bilayer Mg2FeO2I2
functional: ML-r2SCAN+rVV10
remark: this method failed a lab check
separation energy per unit area: 0.270 J/m^2

2L-NbCoTe2
functional: ML-r2SCAN+rVV10
remark: this method failed a lab check
separation energy per unit area: 0.372 J/m^2

2L-PbBi2S4
functional: ML-r2SCAN+rVV10
remark: this method failed a lab check
separation energy per unit area: 0.280 J/m^2

bilayer Bi2Te2S
functional: ML-r2SCAN+rVV10
remark: this method failed a lab check
separation energy per unit area: 0.289 J/m^2

2L-RhAs2
functional: ML-r2SCAN+rVV10
remark: this method failed a lab check
separation energy per unit area: 0.497 J/m^2

2L-AgI
functional: ML-r2SCAN+rVV10
remark: this method failed a lab check
separation energy per unit area: 0.240 J/m^2

2L-CrTe2
functional: ML-r2SCAN+rVV10
remark: this method failed a lab check
separation energy per unit area: 0.509 J/m^2

2L-ScSe3
functional: ML-r2SCAN+rVV10
remark: this method failed a lab check
separation energy per unit area: 0.380 J/m^2

bilayer Mg2Ga2Te5
functional: ML-r2SCAN+rVV10
remark: this method failed a lab check
separation energy per unit area: 0.245 J/m^2

2L-TcS3F
functional: ML-r2SCAN+rVV10
remark: this method failed a lab check
separation energy per unit area: 0.285 J/m^2

2L-Nb2SeS2
functional: ML-r2SCAN+rVV10
remark: this method failed a lab check
separation energy per unit area: 0.379 J/m^2

2L-GaSiTe
functional: ML-r2SCAN+rVV10
remark: this method failed a lab check
separation energy per unit area: 0.255 J/m^2

2L-GaOCl
functional: ML-r2SCAN+rVV10
remark: this method failed a lab check
separation energy per unit area: 0.213 J/m^2

2L-TaTe2
functional: ML-r2SCAN+rVV10
remark: this method failed a lab check
separation energy per unit area: 0.413 J/m^2

2L-SiPSe
functional: ML-r2SCAN+rVV10
remark: this method failed a lab check
separation energy per unit area: 0.252 J/m^2

bilayer Td-TiZr2
functional: ML-r2SCAN+rVV10
remark: this method failed a lab check
separation energy per unit area: 0.365 J/m^2